ML estimates for known or invented materials.

- triclinic HZO (101) [baddeleyite (-101)]/copper gallium sulfide (101) junction: ML-r2SCAN+rVV10 (remark: this method failed a lab check) work of separation 1.05 J/m²
- copper dialuminide (101)/tantalum nitride (10-10) [P-6m2] junction, lattice match 3: ML-r2SCAN+rVV10 (remark: this method failed a lab check) work of separation 1.95 J/m²
- Cu6Sn5 (100)/barium orthostannate (001) junction: ML-r2SCAN+rVV10 (remark: this method failed a lab check) work of separation 0.83 J/m²
- tantalum dioxide (100)/Ba5Nb4O15 (0001) junction: ML-r2SCAN+rVV10 (remark: this method failed a lab check) work of separation 0.37 J/m²